Formula	Theory	Remark	Density [g/cm³]
amorphous Zr0.29Ta0.28Hf0.24La0.19Ox	ML-r2SCAN+rVV10	a learned potential made the glass	7.32